A fitted model's guesses for possibly hypothetical materials (not simulated directly):

formula  space group  functional  remark  result
CaCo$_5$P$_3$  No. 63  ML-r²SCAN, quasi-harmonic to first order  -  direction-averaged linear expansion coefficient α$_L$(300 K) computed with the r2SCAN functional 10.2 ×10⁻⁶ K⁻¹
amorphous Ga$_{0.16}$Si$_{0.29}$Te$_{0.11}$S$_{0.44}$  -  ML-r²SCAN+D3  a learned potential made the glass  estimated band gap excluding tail states 2.00 eV